Surrogate-model predictions (not calculations).

When the interface between HfH2 and AlN(000-1) is calculated with ML-r2SCAN meta-GGA, the interfacial energy σ is 2.06 J m⁻².
When the interface between ScNi2Ga and ZnS(001) is calculated with ML-r2SCAN meta-GGA, the interfacial energy σ is -0.52 J m⁻².
We ran ML-r2SCAN meta-GGA on the interface between SrVO3 and In2AsP(001) and found that its interfacial energy σ is 0.06 J m⁻².
We ran ML-r2SCAN meta-GGA on RuAl on GaSb(110) and found that its interfacial energy σ is 0.85 J m⁻².
We ran ML-r2SCAN meta-GGA on the interface between ReSi and 6H-SiC(0001) and found that its interfacial energy σ is 1.99 J m⁻².
When Os on GaN(0001) is calculated with ML-r2SCAN meta-GGA, the interfacial energy σ is 2.80 J m⁻².
When Y5Si3 on SiGe(001) is calculated with ML-r2SCAN meta-GGA, the interfacial energy σ is 0.11 J m⁻².
When the interface between YAu and O-terminated diamond(111) is calculated with ML-r2SCAN meta-GGA, the interfacial energy σ is -5.93 J m⁻².